Estimated by a model fitted to DFT

At the estimated r²SCAN+rVV10 level, R-3m Y2C(0001)/Fm-3m PbSe(100) (remark: this method failed a lab check: work of separation) shows a work of separation of 2.2 J/m². According to estimated r²SCAN+rVV10, Pm-3m LaZn(110)/Pm-3m TiRe(110) has a work of separation of 3.2 J/m². At the estimated r²SCAN+rVV10 level, F-43m TiNiSn(110)/Fd-3m MgAl2O4(110) shows a work of separation of 2 J/m². According to estimated r²SCAN+rVV10, I4/mcm W2B(001)/Pm-3m VRh3(110) has a work of separation of 5.6 J/m². At the estimated r²SCAN+rVV10 level, Cmc21 WP2(010)/P6222 NbGe2(10-11) shows a work of separation of 2.2 J/m². At the estimated r²SCAN+rVV10 level, Cmc21 SrBi2Ta2O9(100) on Pnma CaTiO3(100) shows a work of separation of 1.2 J/m². At the estimated r²SCAN+rVV10 level, Fm-3m Rb2O(111)/Cmc21 Cs2Se3(110) shows a work of separation of 0.3 J/m². At the estimated r²SCAN+rVV10 level, R-3m PdCoO2(0001)/I4/mmm Sr4P2O(101) (remark: this method failed a lab check: work of separation) shows a work of separation of 2.6 J/m². At the estimated r²SCAN+rVV10 level, Fm-3m HgPo(100)/P63/mmc Mo2GaC(0001) shows a work of separation of 3.1 J/m². At the estimated r²SCAN+rVV10 level, Sn(100) on InTaO4(010) (wolframite structure) (remark: this method failed a lab check: a work of adhesion's change between two substrates) shows a work of separation of 0.8 J/m². At the estimated r²SCAN+rVV10 level, P63/mmc NbSe2(0001)/Fm-3m BaO(100) (remark: this method failed a lab check: work of separation) shows a work of separation of 0.6 J/m². According to estimated r²SCAN+rVV10, Cmce CoGe2(110)/Fm-3m Al(111) has a work of separation of 2.6 J/m². At the estimated r²SCAN+rVV10 level, P-6m2 ZrTe(11-20) on R-3m PdCoO2(0001) shows a work of separation of 3.8 J/m². At the estimated r²SCAN+rVV10 level, R-3m PtTe(0001)/P-3m1 HfS2(0001) (remark: this method failed a lab check: work of separation) shows a work of separation of 0.3 J/m². At the estimated r²SCAN+rVV10 level, P42/nmc ZrO2(001) on P42/mcm AgTaF6(001) shows a work of separation of 0.7 J/m². According to estimated r²SCAN+rVV10, Fm-3m Co2MnSi(110)/C2/c Ba2ZnO3(001) (remark: this method failed a lab check: work of separation) has a work of separation of 1.1 J/m². At the estimated r²SCAN+rVV10 level, P6/mmm ThIr5(0001)/Fm-3m Al(111) shows a work of separation of 5.2 J/m². At the estimated r²SCAN+rVV10 level, Fm-3m TiN(100)/R-3m CuGaO2(01-12) (remark: this method failed a lab check: work of separation) shows a work of separation of 1.9 J/m². At the estimated r²SCAN+rVV10 level, P6/mmm YSi2(10-11)/Pbam Ru5Si3(110) shows a work of separation of 3.7 J/m². At the estimated r²SCAN+rVV10 level, P6/mmm TaB2(10-11)/Cmcm Zr3AlN(001) shows a work of separation of 3.3 J/m². According to estimated r²SCAN+rVV10, I4/mcm Hf2Ge(112) on I4/mcm CoSn2(110) has a work of separation of 3 J/m². At the estimated r²SCAN+rVV10 level, Fm-3m TiC(100)/Fd-3m ZnAl2S4(100) (remark: this method failed a lab check: work of separation) shows a work of separation of 0.8 J/m². According to estimated r²SCAN+rVV10, Co(0001) on BeAl2O4(101) (olivine structure) (remark: this method failed a lab check: a work of adhesion's change between two substrates) has a work of separation of 1.4 J/m². According to estimated r²SCAN+rVV10, Fd-3m LuRh2(111)/Pm-3m TiIr3(111) has a work of separation of 4.8 J/m².